Task: estimate the ML-r2SCAN with HSE06 band edges result for the Ge vacancy in GeMgP2 (#122) (remark: further charges may be stable).
Answer: E(0/−) - E_VBM 1.85 eV

Q: What does ML-HSE06 give for Li substituting for Hg in Cu2GeHgS3Se (#8) (remark: further charges may be stable)?
A: The E(0/−) - E_VBM is 0.04 eV.

Q: What does ML-HSE06 give for Se vacancy in CuBeAlSe3 (Cm) (remark: further charges may be stable)?
A: The E(0/−) - E_VBM is 1.47 eV.

Task: estimate the ML-r2SCAN with HSE06 band edges result for F substituting for P in AgPSr (#194) (remark: further charges may be stable).
Answer: E(0/−) - E_VBM 0.64 eV

Task: estimate the ML-DD-RSH-CAM result for S substituting for O in AlO3Si (#162) (remark: further charges may be stable).
Answer: E(0/−) - E_VBM 7.23 eV

Q: What does ML-r2SCAN with HSE06 band edges give for Mg substituting for Ga in GaInO3 (#148) (remark: further charges may be stable)?
A: The E(0/−) - E_VBM is 0.96 eV.

Task: estimate the ML-r2SCAN with HSE06 band edges result for Bi substituting for O in cubic O2Zn (remark: further charges may be stable).
Answer: E(0/−) - E_VBM 2.18 eV

Q: What does ML-r2SCAN with HSE06 band edges give for N substituting for Se in Ag3Se3Y (#162) (remark: further charges may be stable)?
A: The E(0/−) - E_VBM is 0.04 eV.

Q: What does ML-HSE06 give for N substituting for Te in marcasite-type OsTe2 (remark: further charges may be stable)?
A: The E(0/−) - E_VBM is 0.67 eV.

Q: What does ML-DD-RSH-CAM give for N on O's site in SrGa2Ge2O8 (P21/c) (remark: further charges may be stable)?
A: The E(0/−) - E_VBM is 5.22 eV.

Q: What does ML-HSE06 give for As on Si's site in CaMgSi2O6 (C2/c) (remark: further charges may be stable)?
A: The E(0/−) - E_VBM is 4.14 eV.

Q: What does ML-r2SCAN+rVV10 with HSE06 band edges give for Ta substituting for Mo in MoTe2 (#160) (remark: further charges may be stable)?
A: The E(0/−) - E_VBM is 0.09 eV.

Task: estimate the ML-HSE06 result for the P vacancy in P2Se6Zn2 (#12) (remark: further charges may be stable).
Answer: E(0/−) - E_VBM 1.44 eV

Q: What does ML-DD-RSH-CAM give for a Te antisite on the Be site in Be2MgTe3 (#36) (remark: further charges may be stable)?
A: The E(0/−) - E_VBM is 1.86 eV.

Q: What does ML-r2SCAN with HSE06 band edges give for a native O interstitial in CoO6TeTi (#163) (remark: further charges may be stable)?
A: The E(0/−) - E_VBM is 2.48 eV.

Task: estimate the ML-HSE06 result for Nb substituting for Mo in MgMoO4 (#13) (remark: further charges may be stable).
Answer: E(0/−) - E_VBM 1.04 eV

Q: What does ML-r2SCAN with HSE06 band edges give for Mn substituting for Si in Pt2SiSnTi2 (#6) (remark: further charges may be stable)?
A: The E(0/−) - E_VBM is 0.55 eV.

Q: What does ML-r2SCAN with HSE06 band edges give for Cr substituting for Sc in C3N6Sc2 (#167) (remark: further charges may be stable)?
A: The E(0/−) - E_VBM is 3.66 eV.

Task: estimate the ML-HSE06 result for O vacancy in C14H8Ag2N6O (C2/c) (remark: further charges may be stable).
Answer: E(0/−) - E_VBM 2.16 eV

Task: estimate the ML-r2SCAN with HSE06 band edges result for Nb substituting for Zr in B6CaO18Sr6Zr (#148) (remark: further charges may be stable).
Answer: E(0/−) - E_VBM 4.33 eV

Task: estimate the ML-r2SCAN+rVV10 with HSE06 band edges result for Na substituting for Sr in In2P4Sr3 (#58) (remark: further charges may be stable).
Answer: E(0/−) - E_VBM 0.01 eV

Task: estimate the ML-r2SCAN with HSE06 band edges result for an Ir antisite on the Na site in CrIr3Na4S8 (#166) (remark: further charges may be stable).
Answer: E(0/−) - E_VBM 1.65 eV

Task: estimate the ML-HSE06 result for Pd substituting for Hg in Ag2HgS4Si (#31) (remark: further charges may be stable).
Answer: E(0/−) - E_VBM 0.97 eV

Task: estimate the ML-HSE06 result for Ta substituting for Zr in Mg4N4Zr (#2) (remark: further charges may be stable).
Answer: E(0/−) - E_VBM 2.84 eV